Bi7Ta3O18 (P1, no. 1), F substituting for O, growth conditions most conducive to defect formation; ML-r2SCAN with HSE06 band edges (remark: further charges may be stable); ΔHf (EF = E_VBM + Eg/2) -0.14 eV
MgZnTe2 (P-4m2, no. 115), Ni substituting for Mg; an ML model of the study of a defect (r2SCAN+rVV10, against HSE06's band edges) (remark: further charges may be stable); mid-gap defect formation energy in the most favourable chemical-potential limit 0.79 eV
Y17NiZr6O36 (P1, no. 1), missing O atom, growth conditions most conducive to defect formation; ML-r2SCAN with HSE06 band edges (remark: further charges may be stable); ΔHf (EF = E_VBM + Eg/2) 1.79 eV
CaHg3Se4 (P-43m, no. 215), missing Se atom, growth conditions most conducive to defect formation; ML-r2SCAN+rVV10 with HSE06 band edges (remark: further charges may be stable); ΔHf (EF = E_VBM + Eg/2) 0.63 eV
InGa7Sb8 (F-43m, no. 216), interstitial H; an ML model of the study of a defect (r2SCAN+rVV10, against HSE06's band edges) (remark: further charges may be stable); mid-gap defect formation energy in the most favourable chemical-potential limit 1.96 eV
ZnCO3 (R-3c), interstitial Cu, in the growth that favours it most; ML-r2SCAN with HSE06 band edges (remark: further charges may be stable); ΔHf (EF = E_VBM + Eg/2) 3.29 eV
K5AuP2 (P63/mmc, no. 194), Zr substituting for K, growth conditions most conducive to defect formation; ML-r2SCAN+rVV10 with HSE06 band edges (remark: further charges may be stable); ΔHf (EF = E_VBM + Eg/2) 3.16 eV
Li3LaAsP (C2/c, no. 15), missing As atom, growth conditions most conducive to defect formation; ML-r2SCAN with HSE06 band edges (remark: further charges may be stable); ΔHf (EF = E_VBM + Eg/2) 0.45 eV
lanthanum oxyfluoride (P4/nmm, no. 129), missing La atom, growth conditions most conducive to defect formation; ML-r2SCAN with HSE06 band edges (remark: further charges may be stable); ΔHf (EF = E_VBM + Eg/2) 0.94 eV
MgZrN2 (R-3m, no. 166), Ga substituting for Zr, growth conditions most conducive to defect formation; ML-r2SCAN with HSE06 band edges (remark: further charges may be stable); ΔHf (EF = E_VBM + Eg/2) 2.25 eV
AgZn2InSe4 (I-42m), Ag vacancy, in the growth that favours it most; ML-r2SCAN with HSE06 band edges (remark: further charges may be stable); ΔHf (EF = E_VBM + Eg/2) 0.30 eV
Ga2AlN3 (Imm2, no. 44), C substituting for N, growth conditions most conducive to defect formation; ML-r2SCAN with HSE06 band edges (remark: further charges may be stable); ΔHf (EF = E_VBM + Eg/2) 2.33 eV